Surrogate-model predictions

cubic Sc₂O₃ (Ia3̄), lanthanum-copper pair (La_Sc–Cuᵢ) | ML-predicted HSE06 hybrid DFT | binding energy for neutral pair from neutral constituents (positive means attraction) 0.25 eV
β-Ga₂O₃ (C2/m), gallium-manganese pair (Gaᵢ–Mnᵢ) | ML-predicted HSE06 hybrid DFT (remark: shallow levels aren't counted) | (5+/4+) level relative to the valence band maximum 1.9 eV
alpha-quartz SiO2 (P3221), Be on Si's site next to C on Si's site | surrogate HSE06 hybrid DFT | binding energy for (Be_Si–C_Si)′′ formed from Be_Si′′ + C_Si× (positive means attraction) 0.34 eV
baddeleyite (ZrO₂), chlorine-iron pair (Cl_O–Feᵢ) | ML-HSE06 hybrid DFT (remark: shallow levels aren't counted) | (4+/3+) level relative to the valence band maximum 1.42 eV
β-Si₃N₄ (P6₃/m), carbon–vacancy pair moving on the nitrogen sublattice, charge state +2 | ML-estimated HSE06 hybrid DFT | migration barrier 3.98 eV
Si, sulfur-fluorine pair (S_Si–Fᵢ) | ML-predicted HSE06 hybrid DFT | binding energy for neutral pair from neutral constituents (positive means attraction) 1.86 eV
BN (F-43m), Mg on B's site next to interstitial vanadium (V, which isn't a vacancy) | ML-predicted HSE06 hybrid DFT | binding energy for neutral pair from neutral constituents (positive means attraction) 5.55 eV
c-In₂O₃, calcium-calcium pair (CaIn–CaIn) | estimated HSE06 hybrid DFT | binding energy for (Ca_In–Ca_In)′ formed from Ca_In′ + Ca_In× (positive means attraction) 0.33 eV
cubic diamond (C), hafnium-copper pair (Hf_C–Cuᵢ) | ML-predicted HSE06 hybrid DFT (remark: shallow levels aren't counted) | (+/0) level relative to the valence band maximum 3.31 eV
2H-MoS₂, gallium-tantalum pair (GaS–TaMo) | ML-HSE06 hybrid DFT (remark: shallow levels aren't counted) | (+/0) level relative to the valence band maximum 0.13 eV
sapphire (Al₂O₃), gallium-lithium pair (Ga_Al–Liᵢ) | surrogate HSE06 hybrid DFT | binding energy for E_F at midgap (positive means attraction) 0.06 eV
cadmium telluride CdTe, titanium–vacancy pair moving on the cadmium sublattice, charge state 0 | ML-estimated r2SCAN meta-GGA | migration barrier 1.38 eV
tetragonal SrTiO₃, lithium-oxygen pair (LiSr–OSr) | ML-HSE06 hybrid DFT | binding energy for neutral pair from neutral constituents (positive means attraction) 1.68 eV
wurtzite GaN (P63mc), S on N's site next to interstitial Cl | surrogate HSE06 hybrid DFT | binding energy for E_F at the CBM (positive means attraction) 0.58 eV
monoclinic HfO2 (P21/c), Al on Hf's site next to interstitial vanadium (V, which isn't a vacancy) | ML-predicted HSE06 hybrid DFT (remark: shallow levels aren't counted) | (+/0) level relative to the valence band maximum 3.65 eV
Ge, boron-fluorine pair (BGe–FGe) | estimated HSE06 hybrid DFT (remark: shallow levels aren't counted) | (+/0) level's depth below the conduction band minimum 0.31 eV
ordered Hf₀.₅Zr₀.₅O₂ (Pc), carbon-germanium pair (CO–GeZr), ordered alloy | ML-estimated HSE06 hybrid DFT (remark: shallow levels aren't counted) | (4+/2+) level relative to the valence band maximum 2.81 eV
orthorhombic Si₂N₂O (Cmc2₁), interstitial germanium diffusion, charge state -2 | ML-estimated r2SCAN meta-GGA | migration barrier 1.03 eV
α-CaF₂, aluminum-tantalum pair (AlCa–TaCa) | surrogate HSE06 hybrid DFT (remark: shallow levels aren't counted) | (+/0) level relative to the valence band maximum 7.82 eV
rutile GeO₂ (P4₂/mnm), interstitial carbon diffusion, charge state 0 | ML-predicted r2SCAN meta-GGA | migration barrier 1.7 eV
cubic Y2O3 (Ia-3), Nb on Y's site next to interstitial F | estimated HSE06 hybrid DFT (remark: shallow levels aren't counted) | (+/0) level relative to the valence band maximum 3.76 eV
GaSb (F-43m), N migration by the interstitial mechanism, zinc-blende, charge +1 | surrogate HSE06 hybrid DFT | migration barrier 0.95 eV
gallium arsenide GaAs, sulfur-tantalum pair (SAs–TaGa) | ML-HSE06 hybrid DFT | binding energy for E_F at the CBM (positive means attraction) 0.38 eV
wurtzite ZnO (P63mc), vacancy of Zn next to interstitial C | ML-estimated HSE06 hybrid DFT | binding energy for (Va_Zn–Cᵢ)•• formed from Va_Zn× + Cᵢ•• (positive means attraction) 3.76 eV
ordered zincblende In₀.₅Ga₀.₅As (P4̄m2), interstitial ruthenium diffusion, charge state +1 | ML-estimated r2SCAN meta-GGA | migration barrier 0.48 eV
aluminum arsenide AlAs, gallium-sodium pair (GaAl–NaAl) | ML-predicted HSE06 hybrid DFT | binding energy for (Ga_Al–Na_Al)′′ formed from Ga_Al× + Na_Al′′ (positive means attraction) 0 eV
LaAlO3 (R-3c), Sb migration by the interstitial mechanism, rhombohedral, charge +3 | surrogate HSE06 hybrid DFT | migration barrier 1.72 eV
2H-WSe₂, hafnium-rhenium pair (HfW–ReW) | ML-estimated HSE06 hybrid DFT | binding energy for neutral pair from neutral constituents (positive means attraction) 1.42 eV
tetragonal SnO, aluminum-copper pair (Al_Sn–Cuᵢ) | ML-HSE06 hybrid DFT | binding energy for E_F at the VBM (positive means attraction) -0.01 eV
ZnTe (F-43m), Hf migration by the vacancy mechanism, zinc-blende, on Zn's site, paired with a vacancy of Zn, charge 0 | ML-predicted r2SCAN meta-GGA | migration barrier 1.42 eV
anatase (TiO₂), nitrogen-zirconium pair (NO–ZrTi) | estimated HSE06 hybrid DFT | binding energy for neutral pair from neutral constituents (positive means attraction) -0.13 eV
magnesium oxide MgO, rhenium-titanium pair (ReMg–TiMg) | estimated HSE06 hybrid DFT | binding energy for neutral pair from neutral constituents (positive means attraction) 0.55 eV